ML-r2SCAN meta-GGA predicts that crystalline RhNb on amorphous HfSiO4 (remark: a learned potential made the glass; this method failed a lab check) has an effective work function (EWF) of 4.36 eV.

ML-r2SCAN meta-GGA gives the crystalline V–SiO2 interface (remark: a learned potential made the glass; this method failed a lab check) an effective work function (EWF) of 3.90 eV.

ML-r2SCAN meta-GGA predicts that the largely disordered AlCu–ZrO2 interface, interfacial oxygen 7 nm⁻² (remark: a learned potential made the glass; this method failed a lab check) has an effective work function (EWF) of 3.72 eV.

ML-r2SCAN meta-GGA predicts that Ti3Pd on amorphous HfO2 (remark: a learned potential made the glass; this method failed a lab check) has an effective work function (EWF) of 3.60 eV.

ML-r2SCAN meta-GGA gives the crystalline WAlC2–Al2O3 interface, interfacial oxygen 7 nm⁻² (remark: a learned potential made the glass; this method failed a lab check) an effective work function (EWF) of 4.50 eV.

ML-r2SCAN meta-GGA predicts that Sr3Ti on amorphous Al2O3 with 4.5 O/nm² between them (remark: a learned potential made the glass; this method failed a lab check) has an effective work function (EWF) of 3.15 eV.

ML-r2SCAN meta-GGA gives the NbTi–ZrO2 interface (remark: a learned potential made the glass; this method failed a lab check) an effective work function (EWF) of 3.83 eV.

ML-r2SCAN meta-GGA gives Ta3Nb on amorphous HfSiO4 (remark: a learned potential made the glass; this method failed a lab check) an effective work function (EWF) of 4.12 eV.

ML-r2SCAN meta-GGA gives Au3Pt on amorphous HfSiO4 (remark: a learned potential made the glass; this method failed a lab check) an effective work function (EWF) of 5.27 eV.

ML-r2SCAN meta-GGA predicts that the crystalline Ti3Ni–Al2O3 interface (remark: a learned potential made the glass; this method failed a lab check) has an effective work function (EWF) of 3.73 eV.

ML-r2SCAN meta-GGA predicts that the crystalline RuZrN2–HfSiO4 interface (remark: a learned potential made the glass; this method failed a lab check) has an effective work function (EWF) of 4.02 eV.

ML-r2SCAN meta-GGA gives crystalline Os3Tc on amorphous Al2O3 (remark: a learned potential made the glass; this method failed a lab check) an effective work function (EWF) of 4.81 eV.

ML-r2SCAN meta-GGA gives the Co3Sb–Al2O3 interface (remark: a learned potential made the glass; this method failed a lab check) an effective work function (EWF) of 4.54 eV.

ML-r2SCAN meta-GGA predicts that the Mg3Sr–ZrO2 interface (remark: a learned potential made the glass; this method failed a lab check) has an effective work function (EWF) of 3.52 eV.

ML-r2SCAN meta-GGA gives the Y3Sc–HfO2 interface (remark: a learned potential made the glass; this method failed a lab check) an effective work function (EWF) of 3.32 eV.

ML-r2SCAN meta-GGA predicts that the crystalline TaYC2–SiO2 interface (remark: a learned potential made the glass; this method failed a lab check) has an effective work function (EWF) of 3.76 eV.